Note: every value here is a machine-learned estimate of the named method's result; none was calculated or measured. Some random noise has been added.

The short answer is that the surrogate r²SCAN dopant segregation energy (positive if the dopant prefers the semiconductor interior to every interface site) for an extra Fe atom between lattice sites at the plane of contact between Pb (fcc) and SiGe(110) (remark: an idealized interface) is -1.1 eV.
The value we adopt for the surrogate r²SCAN bulk-to-interface segregation energy of an interface between Mn5Ge3 and SiGe(110) containing Bi substituting for Si (remark: an idealized interface) is -1.19 eV.
The value we adopt for the surrogate r²SCAN bulk-to-interface transfer energy (dopant energy at the best interface site minus that in the semiconductor) of Zn occupying one Ge site at an interface site in the NiAs2/Ge(001) stack (remark: an idealized interface) is -0.90 eV.
For the V2C (relaxed from COD 1533881)/Si(001) heterointerface hosting the Li interstitial (remark: an idealized interface), we find the surrogate r²SCAN interface segregation energy (lowest-energy interface site minus semiconductor bulk site) to be -0.4 eV.
We consider Nb3Ga on Si(111) with the Zr_i defect at the interface (remark: an idealized interface), for which the surrogate r²SCAN bulk-to-interface segregation energy is -2.9 eV.
Next is substitutional Zn at the boundary between Si(001) and a film of TiRu (remark: an idealized interface), where surrogate r²SCAN puts the segregation energy (final minus initial energy as the dopant leaves the semiconductor interior for the best interface site) at -2.4 eV.
At the surrogate r²SCAN level, the segregation energy (final minus initial energy as the dopant leaves the semiconductor interior for the best interface site) for Hf5Ge3 on SiGe(001) with Sb on the Si sublattice at the interface (remark: an idealized interface) is -0.88 eV.
[surrogate r²SCAN] The dopant segregation energy (best interface site relative to the semiconductor interior, negative if the interface is preferred) for Pd on Si(001) with Se occupying one Si site at the interface (remark: an idealized interface) is -1.95 eV.
For the dopant segregation energy (positive if the dopant prefers the semiconductor interior to every interface site) of Pt at an interstitial site where Zr meets Ge(001) (remark: an idealized interface), surrogate r²SCAN yields about -3.0 eV.
